Estimates, from a fitted model

# ML-estimated enthalpy of formation [eV/atom]; ML-estimated highest Raman-active frequency [cm⁻¹]; ML-estimated thermal conductivity κ [W m⁻¹ K⁻¹]
Rb<sub>3</sub>WSe<sub>3</sub>N is -0.96, 779, 0.75
SmAuNi<sub>4</sub> is -0.35, 298, 22
Na<sub>8</sub>PbO<sub>6</sub> (R-3) is -1.52, 469, 3.5
RbNa<sub>2</sub> is 0.01, 142, 35
Li2MgF4 is -3.52, 579, 5.7
YbNbO<sub>2</sub>F<sub>4</sub> is -3.67, 810, 2.2
MnClO3 is -1.10, 984, 3.5
CoS0.8188O0.0712 is -0.52, 417, 6.2
NaK<sub>2</sub>O<sub>2</sub> is -1.30, 490, 2.1
K<sub>6</sub>Ba<sub>3</sub>NaNbO<sub>9</sub> is -2.30, 648, 0.9
CaPr<sub>2</sub>S<sub>4</sub> is -2.38, 330, 1.5
Na<sub>2</sub>BeBr<sub>4</sub> is -1.64, 482, 0.8
I<sub>6</sub>Pb<sub>5</sub>O<sub>2</sub> is -0.83, 369, 0.39
TaRu<sub>3</sub> is -0.22, 202, 45
Se<sub>4</sub>O<sub>9</sub> is -0.69, 958, 2.3
Cr<sub>3</sub>Te<sub>2</sub> is -0.23, 258, 2.7
Y<sub>5</sub>S<sub>3</sub> is -1.76, 284, 9
Gd7O12 is -3.70, 598, 4.2
Cs<sub>2</sub>KLaCl<sub>6</sub> is -2.47, 260, 0.72
Tm<sub>5</sub>Tl<sub>24</sub> is -0.18, 120, 27
Cs<sub>2</sub>Se is -1.32, 102, 0.78
CuHgF<sub>2</sub> is -1.31, 459, 2.7
CrAg<sub>6</sub>SbS<sub>7</sub> is -0.30, 381, 0.31
Cs<sub>4</sub>Br<sub>2</sub>O is -1.69, 237, 0.51